crystal  symmetry  functional  volume per atom [Å³ per atom]
Hf2Mn2Si2C  #12  ML-r²SCAN  13.7
Ti15Sn6Sb3Ir2Pt  #30  ML-r²SCAN  18.5
ZnGaCuRh  I4/mmm  ML-r²SCAN  13.0
Ac8RhPd2  C2/m  ML-r²SCAN  37.6
Ca8Ga5Mo3S24  #2  ML-r2SCAN+U  22.9
Nb4Cu3  Pm-3m  ML-r²SCAN  15.5
Al4SnSb2Se  I-42m  ML-r2SCAN+rVV10  27.9
C14H26SiO6  P-1  ML-r2SCAN+rVV10  8.36
BaMn3In2  P6/mmm  ML-r²SCAN  23.8
TlPdS  Pnma  ML-r²SCAN  22.6
K2Au  #139  ML-r²SCAN  41.1
Zr2Ta2Os3Mn  #166  ML-r²SCAN  16.7
Sc2FeAl  R3m  ML-r²SCAN  18.6
GaAl2P3  P3m1  ML-HSE  20.5
SnGe5As2  R3m  ML-r2SCAN+rVV10  24.9
InPd6Pt5  #71  ML-r²SCAN  15.4